Estimates for ideal, clean interfaces

estimated r2SCAN+rVV10 run on tetragonal SrMoO₄ (101) covered by cubic ScRh₃ (100) (remark: this method failed a lab check: work of separation) finished: work of interfacial separation = 0.99 J/m2
estimated r2SCAN+rVV10 run on hexagonal Ti (101̄0) covered by tetragonal NbRu (101) finished: work of interfacial separation = 5.12 J/m2
estimated r2SCAN+rVV10 run on cubic NbC (100) covered by orthorhombic TiB (101) finished: work of interfacial separation = 3.51 J/m2
estimated r2SCAN+rVV10 run on cubic NbN (100) covered by orthorhombic TiB (001) finished: work of interfacial separation = 4.65 J/m2
estimated r2SCAN+rVV10 run on cubic HoTe (100) covered by tetragonal PdHg (101) finished: work of interfacial separation = 1.67 J/m2
estimated r2SCAN+rVV10 run on Pm-3m NiAl(111) on P42/mnm IrO2(100) finished: work of interfacial separation = 3.89 J/m2
estimated r2SCAN+rVV10 run on tetragonal Bi₂O₂Se (103) covered by cubic Pd (110) (remark: this method failed a lab check: work of separation) finished: work of interfacial separation = 1.93 J/m2
estimated r2SCAN+rVV10 run on cubic Li₂Te (110) covered by cubic Rh (111) (remark: this method failed a lab check: work of separation) finished: work of interfacial separation = 1.41 J/m2